# Estimates from a network trained on simulations for possibly hypothetical materials

Calculations on an Ag (111)/Si-terminated 312 MAX-structured Ti3SiC2 (0001) stack with ML-r2SCAN+rVV10 (remark: this method failed a lab check) yield a work of separation of 2.29 J/m2.
Calculations on a Re (0001)/rock salt-structured KBr (110) stack with ML-r2SCAN+rVV10 (remark: this method failed a lab check) yield a work of separation of 0.55 J/m2.
Calculations on Fe(110) on WO2(111) (tugarinovite structure) with ML-r2SCAN+rVV10 (remark: this method failed a lab check) yield a work of separation of 2.52 J/m2.
Calculations on a W (110)/scheelite-structured SrMoO4 (001) stack with ML-r2SCAN+rVV10 (remark: this method failed a lab check) yield a work of separation of 1.58 J/m2.
With ML-r2SCAN+rVV10, we obtain for a Ba (110)/MnP-structured PdSi (111) stack (remark: this method failed a lab check) a work of separation of 2.15 J/m2.
With ML-r2SCAN+rVV10, we obtain for an Os (0001)/TiO2 (110) (rutile type) stack (remark: this method failed a lab check) a work of separation of 1.33 J/m2.
With ML-r2SCAN+rVV10, we obtain for an Ag (001)/CrB-structured NbB (111) stack (remark: this method failed a lab check) a work of separation of 2.50 J/m2.
Calculations on Au(111) on Nb-ended Nb2AlC(0001) (211 MAX structure) with ML-r2SCAN+rVV10 (remark: this method failed a lab check) yield a work of separation of 4.22 J/m2.
Calculations on a Mg (0001)/Li-terminated γ-LiAlO2-structured LiAlO2 (101) stack with ML-r2SCAN+rVV10 (remark: this method failed a lab check) yield a work of separation of 0.56 J/m2.
With ML-r2SCAN+rVV10, we obtain for a Sc (0001)/cubic perovskite-structured KMgF3 (110) stack (remark: this method failed a lab check) a work of separation of 1.05 J/m2.
Calculations on Ir(111) on TiAl-ended Ti3AlC(001) (antiperovskite structure) with ML-r2SCAN+rVV10 (remark: this method failed a lab check) yield a work of separation of 4.90 J/m2.
With ML-r2SCAN+rVV10, we obtain for a Mo (110)/fluorite-structured CaF2 (111) stack (remark: this method failed a lab check) a work of separation of 0.56 J/m2.
Calculations on a Zn (0001)/β-YF3-structured YF3 (010) stack with ML-r2SCAN+rVV10 (remark: this method failed a lab check) yield a work of separation of 0.29 J/m2.
With ML-r2SCAN+rVV10, we obtain for a CuAu (101)/rhenium diboride-structured ReB2 (11−20) stack (remark: this method failed a lab check) a work of separation of 3.49 J/m2.
With ML-r2SCAN+rVV10, we obtain for a Rh (001)/SiC (11−20) (4H type) stack (remark: this method failed a lab check) a work of separation of 3.99 J/m2.
With ML-r2SCAN+rVV10, we obtain for Na(110) on TiAl-ended Ti3AlC(111) (antiperovskite structure) (remark: this method failed a lab check) a work of separation of 1.35 J/m2.